Machine-learning estimates, not calculations

[surrogate HSE06 hybrid DFT] zinc-blende BAs, interstitial vanadium diffusion, singly positive: migration barrier = 2.37 eV
[estimated HSE06 hybrid DFT] β-Ga₂O₃, S substitutional on O adjacent to a Ta substitutional on Ga (remark: shallow levels aren't counted): charge-state transition level (+/2+) referenced to the VBM = 3.19 eV
[ML-predicted HSE06 hybrid DFT] zinc-blende InP [F-43m], B on In's site next to P on In's site (remark: shallow levels aren't counted): charge-state transition level (+/2+) referenced to the VBM = 0.9 eV
[estimated HSE06 hybrid DFT] cassiterite (SnO₂), Sc substitutional on Sn adjacent to a Cr interstitial defect: binding energy (isolated defects minus complex) for EF at midgap = 1.96 eV
[ML-estimated HSE06 hybrid DFT] tetragonal ZrO₂, interstitial Fe diffusion, doubly positive: migration barrier = 2.23 eV
[estimated HSE06 hybrid DFT] wurtzite GaN, Be interstitial defect adjacent to a Cl interstitial defect: binding energy (isolated defects minus complex) for (Beᵢ-Clᵢ)³⁺ from Beᵢ²⁺ + Clᵢ⁺ = -0.51 eV
[ML-predicted HSE06 hybrid DFT] alpha-quartz SiO₂, Ag substitutional on Si adjacent to a Mg substitutional on Si: binding energy (isolated defects minus complex) for (Ag_Si-Mg_Si)³⁻ from Ag_Si⁻ + Mg_Si²⁻ = -0.01 eV
[ML-estimated HSE06 hybrid DFT] wurtzite AlN, Ca substitutional on Al adjacent to a Lu substitutional on Al: binding energy (isolated defects minus complex) for (Ca_Al-Lu_Al)⁰ from Ca_Al⁰ + Lu_Al⁰ = 0 eV
[estimated HSE06 hybrid DFT] InGaZnO₄ [P2/m, No. 10], As substitutional on O adjacent to a Hf substitutional on Zn, ordered arrangement of the alloy atoms: binding energy (isolated defects minus complex) for (As_O-Hf_Zn)⁷⁺ from As_O⁵⁺ + Hf_Zn²⁺ = -2.41 eV
[surrogate HSE06 hybrid DFT] C-type Sc₂O₃, Ga substitutional on Sc adjacent to a Hf substitutional on Sc: binding energy (isolated defects minus complex) for (Ga_Sc-Hf_Sc)³⁻ from Ga_Sc²⁻ + Hf_Sc⁻ = 0.02 eV
[ML-estimated HSE06 hybrid DFT] alpha-quartz GeO2 [P3121], Zn on Ge's site next to interstitial F (remark: shallow levels aren't counted): charge-state transition level (-/0) referenced to the VBM = 1.72 eV
[estimated HSE06 hybrid DFT] monoclinic HfO₂ [P2₁/c, No. 14], H interstitial defect adjacent to a Li interstitial defect (remark: shallow levels aren't counted): charge-state transition level (2-/0) referenced to the VBM = 5.69 eV
[ML-HSE06 hybrid DFT] alpha-Al2O3 [R-3c], Sn on Al's site next to Te on O's site (remark: shallow levels aren't counted): charge-state transition level (+/2+) referenced to the VBM = 1.5 eV
[ML-predicted HSE06 hybrid DFT] 3C-SiC [F4̄3m, No. 216], F substitutional on C adjacent to a S substitutional on Si: binding energy (isolated defects minus complex) for (F_C-S_Si)²⁺ from F_C⁺ + S_Si⁺ = 1.42 eV
[estimated r2SCAN meta-GGA] Si [Fd-3m], Zr migration by the vacancy mechanism, diamond-cubic, on Si's site, paired with a vacancy of Si, charge 0: migration barrier = 2.25 eV
[ML-r2SCAN meta-GGA] BN [F-43m], Ge migration by the vacancy mechanism, zinc-blende, on B's site, paired with a vacancy of B, charge -2: migration barrier = 3.58 eV